Ni4YSrSi4 (P4mm, tetragonal) by ML-r²SCAN => R at the reflectance dip 35 %
Au8Ag4Cu3Ca3 (F222, orthorhombic) by ML-r²SCAN => R at the reflectance dip 53 %
Y2CSe (R-3m, rhombohedral) by ML-r²SCAN => R at the reflectance dip 25 %
ScTe2Ga2 (P-3m1) by ML-r²SCAN => R at the reflectance dip 36 %
PdAl2Ru3 (P4/mmm, tetragonal) by ML-r²SCAN => R at the reflectance dip 47 %
ZnPd9La2 (Pn-3m, cubic) by ML-r²SCAN => R at the reflectance dip 44 %
BaCaAu4Si2 (R-3m) by ML-r2SCAN+rVV10 => R at the reflectance dip 36 %
SnGaBe5 (P4/mmm, tetragonal) by ML-r²SCAN => R at the reflectance dip 52 %
CuAu2SnTe4 (I-42m) by ML-r2SCAN+rVV10 => R at the reflectance dip 25 %
Ga13O2N11 (I-4m2, tetragonal) by ML-r²SCAN => R at the reflectance dip 7 %
CdNb12Sb3 (Fm-3, cubic) by ML-r²SCAN => R at the reflectance dip 53 %
Zn4CuS8 (F-43m, cubic) by ML-r²SCAN => R at the reflectance dip 11 %